# Neural-network predictions for real and hypothetical materials

When the Ba₂MgWSe₆ (110) surface (No. 87) is calculated with ML-r²SCAN+rVV10, the surface energy per unit area is 0.5 J m⁻².

We ran ML-r²SCAN+rVV10 with HSE06 band edges on Au(110) (Fm-3m) on Bi₂Al₄O₉(100) (Pbam) (remark: this method failed a lab check) and found that its n-SBH is 1.8 eV.

We ran ML-r2SCAN on the (01-12) surface of Y3Ag2Al7 (R-3m) and found that its surface energy per unit area is 1.3 J m⁻².

When amorphous Hf86Nb8La6 oxide is calculated with ML-r²SCAN with HSE06's shift (remark: a learned potential made the glass; this method failed a lab check), the estimated Tauc band gap is 4.6 eV.

When ZnAuO₂ (No. 123) is calculated with ML-r²SCAN+U, the modulus of rigidity is 38 GPa.

When I41/amd In2S3(001) on Pa-3 PdSb2(110) is calculated with ML-r²SCAN+rVV10 (remark: this method failed a lab check), the W_sep is 0.7 J m⁻².

We ran ML-r²SCAN with hybrid band edges on the amorphous P₀.₅Sc₀.₅O₁.₂₂N₀.₅₂/Si₃Ge interface (remark: a learned potential made the glass; this method failed a lab check) and found that its electron tunneling barrier is 2.4 eV.

We ran ML-r2SCAN on Sc₂RhIn₈ (No. 123) and found that its ΔEf is -0.4 eV per atom.

We ran ML-r²SCAN+rVV10 on a stack of two In₂Te₅ monolayers (remark: this method failed a lab check) and found that its work of separation W_sep is 0.28 J m⁻².

When Fe₄Ir₇RuPt₄ (No. 99) is calculated with ML-r2SCAN, the average linear thermal expansion coefficient at 300 K is 8 ppm/°C.

When GaP/In0.4375Al0.5Ga0.0625As on GaAs(110) is calculated with ML-HSE06+SOC (remark: this method failed a lab check), the valence band discontinuity ΔEv (positive if higher in GaP) is -0.3 eV.

When V₅Cu₃Ti₃GeO₁₂ (No. 2) is calculated with ML-r²SCAN+U, the electronic dielectric constant is 9.